| formula | space group | case | method | remark | result |
|---|---|---|---|---|---|
| Fe4O | No. 64 | - | ML-GGA-PBEsol | - | formation energy per atom -0.3 eV per atom |
| B11Ni65Ta24 amorphous alloy | - | - | ML-r²SCAN | a learned potential made the glass; the modulus is about 15% above a fully relaxed glass's | Young's modulus 153 GPa |
| Ti63Zn | No. 42 | - | ML-r²SCAN | - | compression modulus 113 GPa |
| In0.625Ga0.375As0.375P0.625/InP on GaAs(001) | - | - | ML-HSE06 with spin–orbit coupling | this method failed a lab check | valence band offset of In0.625Ga0.375As0.375P0.625 with respect to InP 0.2 eV |
| a-Si0.94Y0.05Ti0.01OxNy (N/(N+O) = 0.38) | - | - | ML-HSE | a learned potential made the glass | predicted gap with tail states 4.0 eV |
| Ti7SnNb8Sb8O48 | P1 | - | ML-r²SCAN | - | formation energy per atom -2.6 eV per atom |
| MnCu3 | Pm-3m | - | ML-r²SCAN | - | formation energy per atom 0.0 eV per atom |
| Sn | I41/amd | dilute Nb solute | ML-r²SCAN | - | ΔH_sol (elemental solute reference) 1.6 eV |